# A fitted model's guesses for real and hypothetical materials (not first-principles results)

Q: What does ML-DFT (r2SCAN) give for a-SiO2/a-HfO2 (oxide layer: 75% Pm + 25% Ta) (remark: a learned potential made the glass; this method failed a lab check; the HfO2 is largely crystalline)?
A: The change in threshold voltage is -0.40 V.

Task: estimate the ML-DFT (r2SCAN) result for an amorphous SiO2/HfO2 stack with a layer of beryllium oxide (remark: a learned potential made the glass; this method failed a lab check; the HfO2 is largely crystalline).
Answer: change in threshold voltage 0.05 V